| formula | space group | method | bare conduction-electron plasma energy E$_{p}$ [eV] |
|---|---|---|---|
| Mn2Sb4AlSn | R-3m | ML-DFT (r2SCAN) | 4.14 |
| monoclinic Ag$_{2}$CaIn$_{2}$ | C2/m, monoclinic | ML-DFT (r2SCAN) | 5.58 |